Approximate values: calculated results with some random noise added.

Approximate r²SCAN segregation energy E_seg from the AlAs interior for substitutional In on the Al or Ga site at the AlAs/GaAs(001) heterointerface (1.56×10¹⁴ per cm²): about -0.03 eV.
For reference, the approximate r²SCAN segregation energy E_seg from the In0.25Ga0.75As interior for phosphorus occupying the arsenic site at the boundary between the In0.25Ga0.75As layer and the underlying GaAs(001) (1.56×10¹⁴ per cm²) is -0.05 eV.
Approximate r²SCAN predicts the segregation energy E_seg from the In0.5Ga0.5As interior for an interfacial Sn impurity occupying the Al, Ga or In site in the In0.5Al0.5As-on-In0.5Ga0.5As(001) heterostructure (0.72×10¹⁴ per cm²) to be 0.02 eV.
Estimated segregation energy E_seg from the Si0.5Ge0.5 interior for As replacing Ge or Si at the interface between Si0.5Ge0.5 and the Si(110) substrate (1.19×10¹⁴ per cm²) (remark: the alloy is an ordered stand-in) (approximate r²SCAN): about -0.06 eV.
If you need the dopant segregation energy (interface minus Si bulk) for Pb incorporated on Ge or Si sites at the boundary between the Ge layer and the underlying Si(110) (1.59×10¹⁴ per cm²), approximate HSE gives about 0.00 eV.
For Tl incorporated on Ge or Si sites at the boundary between the Ge layer and the underlying Si(001) (0.84×10¹⁴ per cm²), we find the approximate r²SCAN dopant segregation energy (interface minus Ge bulk) to be about 0.16 eV.
Using approximate r²SCAN, we find that the segregation energy E_seg from the In0.5Al0.5As interior for carbon occupying the arsenic site at the boundary between the In0.5Al0.5As layer and the underlying In0.5Ga0.5As(001) (1.44×10¹⁴ per cm²) is 0.0 eV.
In approximate HSE, the segregation energy E_seg from the Si0.75Ge0.25 interior associated with Sn in place of Ge or Si at the interface of Si on Si0.75Ge0.25(001) (1.66×10¹⁴ per cm²) (remark: the alloy is an ordered stand-in) is 0.0 eV.
We consider the GaP/Si(001) heterojunction with Mg replacing an interfacial Si atom (1.69×10¹⁴ per cm²), for which the approximate r²SCAN dopant segregation energy (interface minus Si bulk) is -1.3 eV.
System: Se in place of Ge or Si at the interface of Si0.75Ge0.25 on Si(001) (0.84×10¹⁴ per cm²) (remark: the alloy is an ordered stand-in); functional: approximate r²SCAN; segregation energy E_seg from the Si0.75Ge0.25 interior: about 0.0 eV.
What does approximate r²SCAN give for the segregation energy E_seg from the GaAs interior of H as an interstitial at the interface of In0.5Ga0.5P on GaAs(001) (1.56×10¹⁴ per cm²)? about -0.2 eV.
This section concerns In replacing Ge or Si at the interface between Si0.75Ge0.25 and the Si(110) substrate (1.19×10¹⁴ per cm²) (remark: the alloy is an ordered stand-in), whose segregation energy E_seg from the Si0.75Ge0.25 interior in approximate r²SCAN is 0.05 eV.
In the approximate r²SCAN description of carbon occupying the arsenic site at the boundary between the In0.5Al0.5As layer and the underlying In0.5Ga0.5As(001) (1.44×10¹⁴ per cm²), the segregation energy E_seg from the In0.5Ga0.5As interior is about -0.18 eV.
